# Output of a DFT surrogate for materials that may not exist

When Ir3CuGa4 (space group I4/mmm) is calculated with ML-DFT (r2SCAN), the formation energy is -0.3 eV/atom.
When Cu3Si3Ge4B6S8 (space group P-1) is calculated with ML-DFT (r2SCAN), the formation energy is -0.4 eV/atom.
We ran ML-r2SCAN+U on Li3LaF6 (space group Pna21) and found that its formation energy is -3.6 eV/atom.
We ran ML-DFT (r2SCAN) on Ca8TiNb7O24(O2)4 (space group P1) and found that its formation energy is -2.9 eV/atom.
We ran ML-DFT (r2SCAN) on Ca3GeO5 (space group P3) and found that its formation energy is -2.8 eV/atom.
We ran ML-DFT (r2SCAN) on La2In3ZnPt4 (space group P-4m2) and found that its formation energy is -0.9 eV/atom.
We ran ML-DFT (r2SCAN) on Li2InAlS4 (space group I-4) and found that its formation energy is -1.3 eV/atom.
We ran ML-DFT (r2SCAN) on Ta3Ag8Sn6Au3 (space group I4mm) and found that its formation energy is 0.0 eV/atom.
When AlWO4 (space group Cm) is calculated with ML-r2SCAN+U, the formation energy is -2.6 eV/atom.
We ran ML-r2SCAN+U on Ba3HoZn4(PO4)8 (space group C2) and found that its formation energy is -2.5 eV/atom.
When Mo3Ni20B6 (space group Fm-3m) is calculated with ML-DFT (r2SCAN), the formation energy is -0.2 eV/atom.
We ran ML-HSE06+D3 on Tl2SiHgTe2S2 (space group C2) and found that its formation energy is -0.4 eV/atom.
When Bi2CuAlSe5 (space group Immm) is calculated with ML-r2SCAN+rVV10, the formation energy is -0.4 eV/atom.
We ran ML-r2SCAN+rVV10 on MgPdBi2 (space group Cmce) and found that its formation energy is -0.3 eV/atom.
We ran ML-DFT (r2SCAN) on SnTi5O6 (space group P-62m) and found that its formation energy is -2.6 eV/atom.
We ran ML-r2SCAN+rVV10 on AgCd3AlS5 (space group P1) and found that its formation energy is -0.8 eV/atom.